Surrogate-model predictions for materials that may not exist.

When ZnCdSn2As2P2 [C2/m] is calculated with ML-r2SCAN and r2SCAN+rVV10, the below-gap reflectance is 0.325. We ran ML-HSE06 on Ag2MnSnTeS3 [Cm] and found that its below-gap reflectance is 0.194.